Crystal & Space group & System & Functional & Ionisation energy [eV] \\
\hline
TiMo$_6$S$_8$ & P1, No. 1 & (010) slab, from the bulk band edges & ML-hybrid DFT (HSE06) & 5.61 \\
AgPdHf2F11 & C2/m & (100) surface, from the bulk band edges & ML-DFT (r2SCAN) & 7.17 \\